ML-r2SCAN with HSE06 band edges predicts that a native Sn interstitial (Sn_{i}) in Ca3CrSnS2N3 in Pna21, #33 (remark: further charges may be stable) has a (1+/0) charge transition level above the VBM of 1.29 eV. ML-DD-RSH-CAM predicts that Fe on the Ta site (Fe_{Ta}) in LiTaO3 in R3c, #161 (remark: further charges may be stable) has a (1+/0) charge transition level above the VBM of 1.44 eV.